The ML-estimated work function φ of GePbSe2 is roughly 4.63 eV. The ML-estimated work function φ of La6MgSe14Sn2 is roughly 4.26 eV.